Machine-learning estimates, not calculations

According to ML-HSE06, a nearest-neighbor pair of a vacancy on the oxygen site and sulfur in place of one oxygen atom in α-Al2O3 has a pair binding energy at total charge +2 of 1.06 eV.
According to ML-predicted HSE06, Mn at an interstitial site and Mg at a site normally held by Ga side by side in wurtzite GaN (P63mc) has an energy released by the reaction Mg_Ga(-1) + Mn_i(+3) → Mg_Ga–Mn_i(+2) of 2.09 eV.
At the ML-HSE06 level, Mn on Cu's site next to Y on Cu's site in cuprite (Cu2O) shows a binding energy (positive if they attract) (between neutral defects) of -0.05 eV.
According to ML-HSE06, a complex of Re replacing a Si atom and a H atom at an interstitial site in α-quartz SiO2 (remark: shallow levels aren't counted) has a E(+2/+1) − E_VBM of 2.7 eV.
According to estimated HSE06, Br in place of one F atom paired with O at a F site in CaF2 (Fm-3m) has a binding energy at E_F = mid-gap of 0.57 eV.
At the ML-predicted HSE06 level, P on As's site next to Ti on Ga's site in cubic GaAs (remark: shallow levels aren't counted) shows a location of ε(+1/0) above the valence band edge of 0.59 eV.
At the ML-predicted HSE06 level, an empty W lattice site as a nearest neighbour of Sc at a site normally held by W in tungstenite (WS2) (P63/mmc) shows an energy gain upon Sc_W(-1) + v_W(-1) → Sc_W–v_W(-2) of 0.74 eV.
According to estimated HSE06, Ti in interstitial configuration in the +3 charge state in HfO2 (P21/c) (monoclinic) has a migration barrier of 2.53 eV.
At the estimated HSE06 level, K on Zr's site next to N on O's site in m-ZrO2 shows a binding energy (Fermi level at mid-gap) of -0.12 eV.
At the ML-HSE06 level, interstitial Li beside a Fe atom occupying a Mg site in rock-salt MgO shows a reaction energy gain for Fe_Mg(-1) + Li_i(+1) → Fe_Mg–Li_i(0) of 0.76 eV.
According to ML-HSE06, the 1NN complex of Fe at an interstitial site with Nb occupying one Ga site in 3C-GaP has a Fermi-level-dependent binding energy at the conduction band's bottom of 0.51 eV.
According to ML-predicted HSE06, interstitial Cl in the first coordination shell of the Be-on-Ge substitution in rutile GeO2 (P42/mnm) has a binding energy when E_F lies at mid-gap of 2.17 eV.
At the ML-estimated HSE06 level, the Cl_i-H_i pair in hafnon, HfSiO4 shows an association energy for Cl_i(-1) + H_i(+1) → Cl_i–H_i(0) of 1.38 eV.
At the estimated HSE06 level, substitutional Si on the Ge site immediately neighbouring one F atom in place of a host Ge atom in germanium (remark: shallow levels aren't counted) shows a ε(+1/0) measured down from the conduction band edge of 0.33 eV.
At the ML-HSE06 level, a P_O substitution paired with Zr in place of one Ti atom in rutile TiO2 (remark: shallow levels aren't counted) shows a +7/+5 level below the conduction band minimum of 2.03 eV.
According to ML-estimated HSE06, a nearest-neighbor pair of calcium in place of one zirconium atom and an Al_Zr substitution in Hf0.5Zr0.5O2 in hafnia's polar orthorhombic form, with Hf and Zr in alternate (001) planes (remark: shallow levels aren't counted) has a transition level above valence band (-1/-3) of 1.75 eV.